| compound | space group | system | functional | remark | result |
|---|---|---|---|---|---|
| P4/nmm PbBrF(001) on Pnma GdGaO3(100) | - | - | ML-r²SCAN+rVV10 | this method failed a lab check | ideal work of separation 0.56 J/m² |
| (010)-oriented Zr₃IrSb₇ surface | Pnma, orthorhombic | - | an ML model of the study of adsorption in HSE06 (starting from r²SCAN+rVV10's structures) | - | ΔE_S* (HSE06) -1.55 eV |
| SrZnF₄ | Cmc2₁, orthorhombic | - | ML-DFT (r2SCAN) | - | static ε_r 11.8 |
| Cd₈Ga₆Hg₉Te₆S₂₀ | R3̄, rhombohedral | - | ML-r²SCAN+rVV10 | - | shear elastic modulus 16.1 GPa |
| Zr2RuPd2 | I4/mmm | - | ML-DFT (r2SCAN) | - | room-temperature resistivity 14.7 μΩ-cm |
| As₁₁S | P2, monoclinic | temperature: 300 | ML-r²SCAN+rVV10 | - | directionally averaged lattice thermal conductivity κ_l at 300 K for a monoisotopic composition (Peierls–Boltzmann equation, r2SCAN) 3.6 W/m-K |
| Mn₂NiSb₅ | P4̄n2, tetragonal | - | ML-DFT (r2SCAN) | without LO-TO splitting | top zone-centre optical mode 228 cm⁻¹ |
| GeSn₂Se₄ | P1, triclinic | - | ML-r²SCAN+rVV10 | without LO-TO splitting | top zone-centre optical mode 274 cm⁻¹ |